Predictions of a model fitted to DFT for known or invented materials

formula; symmetry; theory; remark; result
rhombohedral Pt₂H₂ZrO₅; R3m; ML-DFT-r2SCAN; -; net magnetic moment 0.000 μB per atom
orthorhombic LaNbPd₂Bi₂; Pmn2₁; ML-r²SCAN shifted to the HSE06 gap; -; onset of direct absorption at 10 per μm 1.21 eV
a-Ge₀.₇₇Hf₀.₂₃O₂; -; ML-r²SCAN+rVV10; a learned potential made the glass; mean coordination of the cations 4.59
monoclinic Ga₂InTe₃; C2/m; ML-r²SCAN+rVV10 and r²SCAN; -; hole polaron binding 9.6 meV
rhombohedral Ca₂Rh₂AsAg; R-3m; ML-DFT-r2SCAN; -; reflectance (550 nm) 53.3 %
LuNbO4; C2/c; ML-DFT-HSE06; -; refractive index 2.08
I-4 Zr3Te(100) on P63/mmc AlTi4N3(0001); -; ML-r²SCAN+rVV10; -; contact potential -1.49 eV
Co₀.₄Fe₀.₂₆B₀.₃₄ metallic glass; -; ML-DFT-r2SCAN; a learned potential made the glass; mean bond length 2.350 Å